Approximate values from a learned model for materials that may not exist.

[ML-DFT-r2SCAN] Ba4Sr2Tm3Bi3O18 (space group Cm) (remark: without LO-TO splitting): highest Γ-point phonon frequency = 701 cm⁻¹
[ML-r²SCAN+U+rVV10] GaOF (space group Cmcm) (remark: without LO-TO splitting): highest Γ-point phonon frequency = 764 cm⁻¹
[ML-r²SCAN+rVV10] HgBeO2 (space group Cccm) (remark: without LO-TO splitting): highest Γ-point phonon frequency = 872 cm⁻¹
[ML-PBEsol+U] Sr3CaRu2O9 (space group P-3m1) (remark: without LO-TO splitting): highest Γ-point phonon frequency = 800 cm⁻¹